Estimated by a model fitted to DFT

Formula & Method & Remark & Work of separation W_sep [J m⁻²] \\
\hline
NiSb (10-11) (P6_3/mmc)/Rh (111) (Fm-3m) interface & surrogate r2SCAN+rVV10 & - & 3.08 \\
SrSnO3 (010) (Pnma)/AlGaAs2 (100) (P-4m2) [zincblende (110)] interface & surrogate r2SCAN+rVV10 & - & 1.95 \\
ZrSiS (001) (P4/nmm)/Ca2Ta2O7 (100) (Fd-3m) interface & surrogate r2SCAN+rVV10 & this method failed a lab check: work of separation & 0.85 \\
Sc3InN (100) (Pm-3m)/CdP2 (010) (Pna2_1) interface & surrogate r2SCAN+rVV10 & this method failed a lab check: work of separation & 1.79 \\
Pb (111) (Fm-3m)/Ca2Ta2O7 (100) (Fd-3m) interface & surrogate r2SCAN+rVV10 & this method failed a lab check: work of separation & 0.52 \\
MgH2 (110) (P4_2/mnm)/Rb2PtCl6 (100) (Fm-3m) interface & surrogate r2SCAN+rVV10 & - & 0.17 \\
Cr2AlC (0001) (P6_3/mmc)/LaMg (111) (Pm-3m) interface & surrogate r2SCAN+rVV10 & - & 2.98 \\
Ti4O5 (101) (I4/m)/PbSb2O6 (10-11) (P-31m) interface & surrogate r2SCAN+rVV10 & this method failed a lab check: work of separation & 4.03 \\
CoCr2O4 (100) (Fd-3m)/BaTiO3 (100) (P4mm) interface & surrogate r2SCAN+rVV10 & - & 2.09 \\
Ru (0001) (P6_3/mmc)/Zr (10-11) (P6_3/mmc) interface & surrogate r2SCAN+rVV10 & - & 5.05 \\
RuAl (110) (Pm-3m)/SrAgP (10-12) (P6_3/mmc) interface & surrogate r2SCAN+rVV10 & this method failed a lab check: work of separation & 2.1 \\
Pm-3m ZrRh3(111) on P-31m SrSb2O6(11-20) & surrogate r2SCAN+rVV10 & this method failed a lab check: work of separation & 2.94 \\